Estimates from a network trained on simulations for materials that may not exist (not first-principles results):

CdGa2Te2Se2 in P1
functional: ML-r2SCAN+rVV10 and r2SCAN
intensity of the strongest IR band: 235 km/mol

AuCrSe2 in #166
functional: ML-r2SCAN and PBEsol+U
intensity of the strongest IR band: 210 km/mol

ZnGa2GeAs4 in #135
functional: ML-r²SCAN
intensity of the strongest IR band: 526 km/mol

Ba(H2PO2)2 in #68
functional: ML-r2SCAN+rVV10 and r2SCAN
intensity of the strongest IR band: 995 km/mol

Ga3AlP4 in #215
functional: ML-r2SCAN+rVV10 and r2SCAN
intensity of the strongest IR band: 1713 km/mol

BiInSe3 in #40
functional: ML-r2SCAN+rVV10 and r2SCAN
intensity of the strongest IR band: 343 km/mol

Ba2NiSO6 in #166
functional: ML-r2SCAN+U and HSE06
intensity of the strongest IR band: 2248 km/mol

Zn2Co2SnO6F6 in #76
functional: ML-r2SCAN+U and HSE06
intensity of the strongest IR band: 2008 km/mol